Estimates for ideal, clean interfaces

tetragonal LuPO4 (100)/cubic GaSb (110) stack / surrogate r²SCAN+rVV10 / ideal work of separation (W_sep): 0.62 J/m²
hexagonal Tl (0001)/tetragonal YVO4 (100) stack / surrogate r²SCAN+rVV10 (remark: this method failed a lab check: work of separation) / ideal work of separation (W_sep): 0.48 J/m²
Pca21 CoAsS(010) on R-3m NaLuS2(10-14) / surrogate r²SCAN+rVV10 / ideal work of separation (W_sep): 0.81 J/m²
cubic ThN (100)/tetragonal Zr3Si (100) stack / surrogate r²SCAN+rVV10 / ideal work of separation (W_sep): 2.39 J/m²
cubic Ir3Ge7 (110)/rhombohedral RbPrSe2 (10-14) stack / surrogate r²SCAN+rVV10 (remark: this method failed a lab check: work of separation) / ideal work of separation (W_sep): 0.88 J/m²
monoclinic MoO2 (100)/rhombohedral MoS2 (0001) stack / surrogate r²SCAN+rVV10 (remark: this method failed a lab check: work of separation) / ideal work of separation (W_sep): 0.58 J/m²
cubic BaZrO3 (100)/tetragonal AlInP2 (001) [zincblende (100)] stack / surrogate r²SCAN+rVV10 / ideal work of separation (W_sep): 1.25 J/m²
hexagonal HfB2 (0001)/rhombohedral B6As (01-12) stack / surrogate r²SCAN+rVV10 (remark: this method failed a lab check: work of separation) / ideal work of separation (W_sep): 5.24 J/m²
tetragonal Cr5B3 (112)/orthorhombic CaAg (010) stack / surrogate r²SCAN+rVV10 / ideal work of separation (W_sep): 2.37 J/m²
trigonal Ta2C (10-10)/orthorhombic Al4CO4 (110) stack / surrogate r²SCAN+rVV10 (remark: this method failed a lab check: work of separation) / ideal work of separation (W_sep): 1.94 J/m²
tetragonal CrO2 (100)/tetragonal AgInS2 (101) stack / surrogate r²SCAN+rVV10 (remark: this method failed a lab check: work of separation) / ideal work of separation (W_sep): 0.89 J/m²
monoclinic TaTe2 (20-1)/tetragonal Hf3Ge2 (110) stack / surrogate r²SCAN+rVV10 / ideal work of separation (W_sep): 1.6 J/m²
hexagonal Ni3N (11-21)/orthorhombic AlGaN2 (110) [wurtzite (10-10)] stack / surrogate r²SCAN+rVV10 (remark: this method failed a lab check: work of separation) / ideal work of separation (W_sep): 2.32 J/m²
Ag (001) on anti-anatase-structured Mo2N (101) / surrogate r²SCAN+rVV10 (remark: this method has passed no lab check, and failed one on pairs that react) / separation work: 2.14 J/m²
Fm-3m Cu(100) on Cmc21 Rb2Se3(010) / surrogate r²SCAN+rVV10 (remark: this method failed a lab check: work of separation) / ideal work of separation (W_sep): 1.04 J/m²
hexagonal MgB2 (10-11)/cubic LaRh2 (111) stack / surrogate r²SCAN+rVV10 / ideal work of separation (W_sep): 2.57 J/m²
orthorhombic PdSe2 (001)/cubic ZnTe (110) stack / surrogate r²SCAN+rVV10 / ideal work of separation (W_sep): 0.25 J/m²
Pm-3m Sc3InN(110) on P63/mmc Tb(10-11) / surrogate r²SCAN+rVV10 / ideal work of separation (W_sep): 2.19 J/m²
monoclinic Ta2O5 (110)/orthorhombic RuSb2 (110) stack / surrogate r²SCAN+rVV10 / ideal work of separation (W_sep): 0.61 J/m²
hexagonal WC (10-10)/rhombohedral In6WO12 (11-20) stack / surrogate r²SCAN+rVV10 (remark: this method failed a lab check: work of separation) / ideal work of separation (W_sep): 1.4 J/m²
I-42d AgGaS2(101) on I4/mmm Bi2O2Te(103) / surrogate r²SCAN+rVV10 / ideal work of separation (W_sep): 0.64 J/m²
hexagonal Ru (0001)/tetragonal CuAlSe2 (110) stack / surrogate r²SCAN+rVV10 (remark: this method failed a lab check: work of separation) / ideal work of separation (W_sep): 1.92 J/m²
rhombohedral TlBiS2 (0001)/cubic K2S (110) stack / surrogate r²SCAN+rVV10 / ideal work of separation (W_sep): 0.4 J/m²
I41/amd LuPO4(100) on Fddd BaAu2P4(011) / surrogate r²SCAN+rVV10 / ideal work of separation (W_sep): 0.8 J/m²
cubic Ir (100)/tetragonal WO3 (001) stack / surrogate r²SCAN+rVV10 (remark: this method failed a lab check: work of separation) / ideal work of separation (W_sep): 1.01 J/m²
orthorhombic CaAg (010)/hexagonal AlB2 (0001) stack / surrogate r²SCAN+rVV10 / ideal work of separation (W_sep): 2.18 J/m²
Pm-3m YbPd(111) on Fm-3m Co2FeAl(100) / surrogate r²SCAN+rVV10 / ideal work of separation (W_sep): 2.93 J/m²
R-3m RbTbS2(10-14) on R-3m KPrO2(0001) / surrogate r²SCAN+rVV10 / ideal work of separation (W_sep): 0.45 J/m²
cubic FeNi3 (110)/tetragonal CuAl2 (110) stack / surrogate r²SCAN+rVV10 / ideal work of separation (W_sep): 4.19 J/m²
rhombohedral LaAlO3 (01-12)/orthorhombic Bi2GeO5 (100) stack / surrogate r²SCAN+rVV10 / ideal work of separation (W_sep): 1.93 J/m²
Fm-3m Th(100) on I4/mmm Pt2Si(101) / surrogate r²SCAN+rVV10 / ideal work of separation (W_sep): 3.72 J/m²
Im-3m W(111) on R-3m TlBiTe2(0001) / surrogate r²SCAN+rVV10 (remark: this method failed a lab check: work of separation) / ideal work of separation (W_sep): 1.51 J/m²